AgInTe₂(001) (I-42d) on ZnO(11-20) (P6₃mc) by ML-r²SCAN+rVV10 with HSE06 band edges => valence-band edge of the film above that of the substrate 1.68 eV
Pm-3m RbAu(110) on R-3m Bi2Te2Se(0001) by ML-r²SCAN+rVV10 with HSE06 band edges => valence-band edge of the film above that of the substrate 1.28 eV
CaSO₄(010) (Cmcm) on FeP₂(101) (Pnnm) by ML-r²SCAN+rVV10 with HSE06 band edges => valence-band edge of the film above that of the substrate -3.39 eV
Fm-3m KBr(100) on P-43m Cu3VSe4(110) by ML-r²SCAN+rVV10 with HSE06 band edges => valence-band edge of the film above that of the substrate -2.40 eV
CuI(0001)A (P6₃mc) on Ga₂AsP(001) (P-4m2) [zincblende (100)] by ML-r²SCAN+rVV10 with HSE06 band edges => valence-band edge of the film above that of the substrate -0.03 eV
P6322 SrTa4O11(10-12) on P-31m BaSb2O6(10-12) by ML-r²SCAN+rVV10 with HSE06 band edges => valence-band edge of the film above that of the substrate 0.89 eV
PtO₂(010) (Pnnm) on Ge(110) (Fd-3m), coincidence cell 3 by ML-r²SCAN+rVV10 with HSE06 band edges => valence-band edge of the film above that of the substrate -1.12 eV
PbS(100) (Fm-3m) on CuAlTe₂(103) (I-42d) by ML-r²SCAN+rVV10 with HSE06 band edges => valence-band edge of the film above that of the substrate -0.05 eV
F-43m SiC(110) on Ia-3 Gd2O3(110) by ML-r²SCAN+rVV10 with HSE06 band edges (remark: 4f levels left out) => valence-band edge of the film above that of the substrate 1.95 eV
TlBiS₂(10-11) (R-3m) on Rb₂HgO₂(101) (I4/mmm) by ML-r²SCAN+rVV10 with HSE06 band edges => valence-band edge of the film above that of the substrate 1.78 eV
La₂Zr₂O₇(110) (Fd-3m) on Y₃Al₅O₁₂(110) (Ia-3d) by ML-r²SCAN+rVV10 with HSE06 band edges => valence-band edge of the film above that of the substrate 0.23 eV
SrTiO₃(110) (Pm-3m) on SrMg₂Bi₂(10-11) (P-3m1) by ML-r²SCAN+rVV10 with HSE06 band edges => valence-band edge of the film above that of the substrate -3.74 eV